Machine-learning estimates for materials that may not exist (not first-principles results)

Q: What does ML-DFT-r2SCAN give for Y2Rh3Zn (R-3m)?
A: The Debye temperature TD is 299 K.

Task: estimate the ML-r2SCAN+rVV10 result for InGa3O4 (P63mc).
Answer: Debye temperature TD 376 K

Q: What does ML-DFT-r2SCAN give for Cu3Fe4 (I4/mmm)?
A: The Debye temperature TD is 393 K.

Task: estimate the ML-DFT-r2SCAN result for TbIrIn4 (Cmcm).
Answer: Debye temperature TD 215 K

Q: What does ML-DFT-r2SCAN give for the calcium aluminum tantalum nitride Ca3Al2TaN6 (No. 12)?
A: The Debye temperature TD is 658 K.

Task: estimate the ML-r2SCAN+rVV10 result for CdSbSe2I (No. 12).
Answer: Debye temperature TD 179 K

Q: What does ML-DFT-r2SCAN give for intermetallic Hf3Co (No. 71)?
A: The Debye temperature TD is 259 K.

Task: estimate the ML-DFT-r2SCAN result for Zr12AuMn3 (P4/mmm).
Answer: Debye temperature TD 287 K

Task: estimate the ML-DFT-r2SCAN result for the praseodymium magnesium carbide Pr6Mg23C (No. 225).
Answer: Debye temperature TD 321 K

Task: estimate the ML-DFT-r2SCAN result for intermetallic Y5CuFe4 (No. 123).
Answer: Debye temperature TD 265 K

Task: estimate the ML-DFT-r2SCAN result for the scandium copper sulfide Sc7Cu2S2 (No. 44).
Answer: Debye temperature TD 425 K

Task: estimate the ML-DFT-r2SCAN result for MgScAs8N15 (No. 6).
Answer: Debye temperature TD 501 K